The (011) facet of orthorhombic Al1 Pd6 Zn5 in Immm, No. 71 was studied in ML-r2SCAN, where its surface energy equals 1.5 J/m2.
Within ML-HSE06, the (101) facet of orthorhombic Cl3 Fr2 O3 Re1 in Pnma, No. 62 (from the bulk band edges) is found to have an ionization energy of 7.2 eV.
a CaGa gate electrode on a-HfSiO₄, interfacial oxygen 4.5 nm⁻² was studied in ML-r2SCAN (remark: a learned potential made the glass; this method failed a lab check), where its effective work function equals 3.8 eV.
ML MoSSe (Se side down)/Ru(0001) was studied in ML-r2SCAN+rVV10, where its unrelaxed work of separation equals 1.4 J/m².